These calculated values have been blurred a little, so none is exact

Compound & Space group & System & Method & Binding energy for E_F pinned at the conduction band's bottom [eV] \\
\hline
HfO2 & Pca21 & Y in place of one Hf atom beside Mg replacing a Hf atom & approximate HSE06 & -0.19 \\